Estimates for ideal, clean interfaces

According to estimated r2SCAN+rVV10, Pm-3m HfRu (111)/Im-3m Nb (100) has a work of separation per unit area of 4.72 J/m².

At the estimated r2SCAN+rVV10 level, Fm-3m ZrO2 (111)/Pn-3m SiC2N4 (111) shows a work of separation per unit area of 1.32 J/m².

According to estimated r2SCAN+rVV10, I4/mcm CuAl2(110) on P21/m MoTe2(001) has a work of separation per unit area of 0.7 J/m².

At the estimated r2SCAN+rVV10 level, Fm-3m Rh (110)/R3m ZrCl2 (0001) (remark: this method failed a lab check: work of separation) shows a work of separation per unit area of 0.51 J/m².